crystal	space group	system	method	remark	result
MgBeSe$_2$	Pna2$_1$, orthorhombic	-	ML-r2SCAN	-	electronic permittivity by r2SCAN 4.9
As$_2$Te$_2$Se	R$\bar{3}$m, rhombohedral	zinc substitutional on arsenic	an ML model of the study of a defect (r2SCAN+rVV10, against HSE06's band edges)	further charges may be stable	defect's formation energy in mid-gap, under the growth that favours it 0.4 eV
Ca2Sb2S6	P21/c	neutral S vacancy, S-rich	ML-r2SCAN	-	defect formation energy 0.5 eV
In$_{0.5}$Al$_{0.5}$As$_{0.5}$P$_{0.5}$/AlAs$_{0.8125}$Sb$_{0.1875}$ heterojunction on a (110) GaAs substrate	-	-	ML-HSE06 + spin-orbit coupling	this method failed a lab check	electron barrier from the first layer into the second -0.1 eV
a-Al$_{16}$Te$_{84}$	-	-	ML-r2SCAN+rVV10	a learned potential made the glass	Young's modulus 21 GPa
Pt3AgZn2	Cmmm	-	ML-r2SCAN	-	energy of formation -0.4 eV/atom
a-Si$_{0.87}$Sc$_{0.13}$O$_{1.049}$N$_{0.59}$	-	-	ML-r2SCAN	a learned potential made the glass	predicted gap with tail states 3.2 eV
Pd(110) (Fm$\bar{3}$m)/NaF(100) (Fm$\bar{3}$m) interface	-	-	ML-r2SCAN+rVV10 with HSE06 band edges	this method failed a lab check	electron barrier 3.8 eV
ordered SnTe$_{0.25}$S$_{0.75}$	Pmn2$_1$, orthorhombic	-	ML-r2SCAN+rVV10	-	energy of formation -0.4 eV/atom
PtCu$_2$Au$_8$	P4/m, tetragonal	-	ML-PBEsol + spin-orbit coupling	-	phonon-limited resistivity at 300 K 5 μΩ cm
GaP/In$_{0.3125}$Al$_{0.6875}$P heterojunction on a (001) GaAs substrate	-	-	ML-HSE06 + spin-orbit coupling	this method failed a lab check	hole barrier from the first layer into the second 0.5 eV
NbRh$_3$(100) (Pm$\bar{3}$m)/CuBr(110) (F$\bar{4}$3m) interface	-	-	ML-r2SCAN+rVV10 with HSE06 band edges	this method failed a lab check	electron barrier 1.0 eV
Ba$_4$Zr$_3$O$_{10}$	I4/mmm, tetragonal	zirconium-on-barium antisite, under the most favorable growth conditions for the defect	ML-r2SCAN with HSE06 band edges	further charges may be stable	formation energy with Fermi level in mid gap -0.6 eV
Cu$_3$Ge(100) (Pmmn)/NdNbO$_4$(110) (C2/c) stack, fit 2	-	-	ML-r2SCAN+rVV10	this method failed a lab check	work of separation 0.7 J/m²
Ga3SbAs2	I-4m2	Sb migration by the vacancy mechanism, path: the easiest	ML-r2SCAN on a learned potential's paths	-	migration barrier 1.9 eV
Y4RhInGe4	C2/m	-	ML-r2SCAN	-	plasma frequency 2.1 eV